Estimates, from a fitted model

# ML-estimated heat conductivity [W m⁻¹ K⁻¹]; ML-estimated average atomic volume [Å³/atom]; ML-estimated formation enthalpy [eV/atom]; ML-estimated temperature of fusion [K]; ML-estimated Young's modulus E [gigapascals]
As2Cs2Se9Y2 = 0.64, 30.8, -1.10, 1004, 27.2
In4S3 = 1.03, 25.3, -0.52, 933, 49.6
AgLi3Te2 (silver lithium telluride) = 1.28, 22.9, -0.90, 1088, 41.1
BaBiFS3Sr = 0.78, 25.3, -2.03, 1401, 61
K0.8Rb0.2F (potassium rubidium fluoride) = 2.62, 19.85, -2.93, 1066, 40.2
Eu3F2K9O32Ti12 = 2.20, 13.00, -3.18, 1684, 164
V2PdS6 (vanadium palladium sulfide) = 12.6, 17.66, -0.75, 1201, 61
BaGeS2 = 1.28, 27.1, -1.39, 1284, 46.1
SrGa2GeSe6 (R3) = 0.70, 25.8, -0.97, 1123, 51
W3Se4Cl = 3.75, 21.4, -0.57, 1425, 61
Yb2ZnS4 (ytterbium zinc sulfide) = 2.43, 22.8, -1.81, 1749, 76
K2S0.9Se0.1O4 = 1.19, 15.69, -2.06, 1040, 35.4
VCoS (vanadium cobalt sulfide) = 4.82, 12.81, -0.70, 1580, 195
Al2Br6CsI = 0.432, 37.3, -1.50, 518, 11.1
BO4Sb = 26.0, 11.00, -2.02, 1423, 153
KAg9Te5 = 0.211, 24.9, -0.23, 1099, 31.8